ML-r²SCAN predicts that K<sub>7</sub>Ta(SeO<sub>4</sub>)<sub>6</sub> [R-3, rhombohedral] has a vibrational part of the static dielectric constant of 4.7. ML-r²SCAN gives Ca<sub>3</sub>RuCu<sub>2</sub> [Cmcm, orthorhombic] an imaginary dielectric function ε<sub>2</sub> (interband only) at 1.25 eV of 20.7. ML-r²SCAN gives CrPd3S6 [P21/m] a fractional change in magnetic moment per fractional change in volume of 0.52. ML-r²SCAN gives MoPdRh<sub>12</sub>WO [P4/mmm, tetragonal] a reflectivity at the dip of 69.1 %. ML-r²SCAN + spin-orbit coupling predicts that KNa3H4 [Cmce] has a spin-splitting parameter α of the conduction band of 0.0000 eV Å. ML-r²SCAN gives Ac<sub>3</sub>Mn<sub>3</sub>Ag<sub>15</sub>OsPd<sub>18</sub> [Immm, orthorhombic] an ω<sub>p</sub>,min of 2.52 eV. ML-r²SCAN predicts that SrYZn<sub>16</sub> [Cmmm, orthorhombic] has a predicted band-gap energy (incl. SOC) of 0.00 eV. ML-r²SCAN gives Ti<sub>6</sub>IrZn<sub>5</sub> [Cmmm, orthorhombic] a Pugh's ratio B/G of 2.67. ML-r²SCAN+U+rVV10 gives AgFeRh2O5 [Cmc21] an energetic preference for ferromagnetism over the lowest-lying alternative ordering of -100 meV per magnetic atom. ML-r²SCAN+rVV10 gives rhombohedral Ba<sub>3</sub>As<sub>2</sub>O<sub>8</sub> (01-12) on cubic BAs (110) an interfacial dipole shift of -1.80 eV. ML-r²SCAN gives MgRh<sub>5</sub>Al<sub>6</sub> [Immm, orthorhombic] an Im(ε) at 633 nm of 12.8. ML-r²SCAN gives Y<sub>2</sub>MgSnO<sub>6</sub> [P2<sub>1</sub>/c, monoclinic] a vibrational Helmholtz energy A<sub>vib</sub> at 200 K of 54.7 meV per atom.